These calculated values have been blurred a little, so none is exact

β-Si3N4, pair made of silicon-site germanium and silicon-site magnesium | approximate hybrid DFT (HSE06) | acceptor level (0/-) above Ev: 0.99 eV